{"formula": "GaCa3Sb3", "sg": "Pnma", "xc": "ML-r2SCAN+rVV10", "predicted energy gap [eV]": 0.1}
{"formula": "Ca3Pb3Se2S4", "sg": "R-3m", "xc": "ML-r2SCAN+rVV10", "G-modulus [GPa]": 34}
{"formula": "Sb2TeSe2 (0001) (R3m) grown on SrMg2Sb2 (0001) (P-3m1), lattice match 2", "xc": "ML-r2SCAN+rVV10", "remark": "this method failed a lab check", "work of separation [J/m^2]": 0.4}
{"formula": "amorphous Sb20Ga12As55S13", "xc": "ML-r2SCAN+D3", "remark": "a learned potential made the glass", "formation energy [eV/atom]": -0.1}